Estimates, from a fitted model

IIRC the ML-estimated lattice constant c of Sc5Ga2Rh (I4/mmm) is around 7.26 ångströms.